Machine-learning estimates, not calculations

zinc-blende ZnS, Mo hopping between interstitial positions, neutral by ML-DFT-r2SCAN -> migration barrier 1.04 eV
monoclinic ZrO2, In-Mg pair (In_Zr–Mg_Zr) by surrogate DFT-HSE06 -> pair binding energy (positive means attraction) for (In_Zr-Mg_Zr) (q = 0) from In_Zr (q = -1) + Mg_Zr (q = +1) 0.82 eV
rhombohedral LaAlO3, Li-N pair (Li_i–N_i) by surrogate DFT-HSE06 -> pair binding energy (positive means attraction) for p-type limit, EF = Ev -0.08 eV
fluorite-type CaF2, Si hopping between interstitial positions, +2 charge state by surrogate DFT-r2SCAN -> migration barrier 1.44 eV